ML-DD-r2SCANH with spin-orbit coupling predicts that Bi₃O₂Se₃ (space group I4/mmm) has an estimated energy band gap of 0.5 eV.
ML-hybrid DFT (HSE06) predicts that Sb₆O₁₃ (space group Cm) has an estimated energy band gap of 3.2 eV.
ML-hybrid DFT (HSE06) predicts that La3Fe17Cu3Ge14 (space group R3m) has an estimated energy band gap of 0.0 eV.
ML-hybrid DFT (HSE06) gives NaSi₃As₃ (space group P6₃/m) an estimated energy band gap of 1.7 eV.
ML-hybrid DFT (HSE06) predicts that W2N5 (space group Cmcm) has an estimated energy band gap of 0.0 eV.
ML-GW (G0W0@r2SCAN) predicts that KYHf₂N₄ (space group R-3m) has an estimated energy band gap of 2.6 eV.
ML-GW (G0W0@r2SCAN) predicts that LuPaNb₃MoO₉ (space group C2) has an estimated energy band gap of 1.1 eV.
ML-hybrid DFT (HSE06) gives CoAl₄P₅ (space group P2₁) an estimated energy band gap of 1.1 eV.
ML-hybrid DFT (HSE06) gives Sr2CoSbO6 (space group C2/m) an estimated energy band gap of 2.9 eV.
ML-hybrid DFT (HSE06) gives CaTiThO₅ (space group Pbca) an estimated energy band gap of 4.8 eV.
ML-evGW0 predicts that K3CaY3Te7 (space group R3m) has an estimated energy band gap of 2.6 eV.
ML-GW (G0W0@r2SCAN) predicts that Be2ZnTe2Se (space group P4/mnc) has an estimated energy band gap of 3.3 eV.
ML-hybrid DFT (HSE06) gives AgNdO₂ (space group I-4m2) (remark: 4f levels left out) an estimated energy band gap of 2.9 eV.
ML-hybrid DFT (HSE06) predicts that Zn₄Al₃SnO₄(PO₄)₄F₄ (space group P-1) has an estimated energy band gap of 0.9 eV.
ML-hybrid DFT (HSE06) gives CuHgZnBTe₄ (space group I-4) an estimated energy band gap of 1.4 eV.
ML-hybrid DFT (HSE06) predicts that MgGe₄Se₅ (space group R-3m) has an estimated energy band gap of 0.5 eV.
ML-hybrid DFT (HSE06) gives Ta₃V₅N₁₀ (space group Cmcm) an estimated energy band gap of 0.1 eV.
ML-hybrid DFT (HSE06) gives C₃₂H₂₄N₂O₂ (space group C2) an estimated energy band gap of 3.1 eV.
ML-HSEsol predicts that C₁₂H₁₀O₂ (space group P-1) has an estimated energy band gap of 3.4 eV.
ML-hybrid DFT (HSE06) predicts that Zn₈NiAs₈Au₇ (space group P312) has an estimated energy band gap of 0.0 eV.
ML-hybrid DFT (HSE06) gives As₁₄H₂₄O₂ (space group P2₁) an estimated energy band gap of 2.7 eV.
ML-GW (G0W0@r2SCAN) predicts that MgScGaS4 (space group Imma) has an estimated energy band gap of 1.9 eV.
ML-hybrid DFT (HSE06) gives KWOSe (space group Cc) an estimated energy band gap of 1.4 eV.
ML-HSE06 with spin-orbit coupling predicts that C7H8Br2 (space group P-1) has an estimated energy band gap of 4.4 eV.
ML-hybrid DFT (HSE06) predicts that ZnInON (space group Pmc2₁) has an estimated energy band gap of 1.0 eV.
ML-hybrid DFT (HSE06) gives Ba₂TiGe₂O₈ (space group P4bm) an estimated energy band gap of 5.7 eV.
ML-hybrid DFT (HSE06) predicts that Rb₂Mg₂F₇ (space group P-1) has an estimated energy band gap of 2.2 eV.
ML-hybrid DFT (HSE06) gives ZnRuO₄ (space group Pnma) an estimated energy band gap of 2.0 eV.
ML-hybrid DFT (HSE06) predicts that SnSbSe₂Cl (space group C2/m) has an estimated energy band gap of 1.0 eV.
ML-HSE06 with spin-orbit coupling gives Tl2HfTe3 (space group C2/c) an estimated energy band gap of 0.4 eV.
ML-GW (G0W0@r2SCAN) gives Sr2HgWO6 (space group Fm-3m) an estimated energy band gap of 3.4 eV.
ML-hybrid DFT (HSE06) predicts that YSb₃Te₆ (space group R3m) has an estimated energy band gap of 0.8 eV.